Surrogate-model predictions

Crystal	Functional	Work of separation [J/m²]
SnSe(100) (Pnma)/MgF2(101) (P4_2/mnm) interface	estimated r²SCAN+rVV10	0.29
NiSb2(101) (Pnnm)/YP(100) (Fm-3m) interface	estimated r²SCAN+rVV10	0.84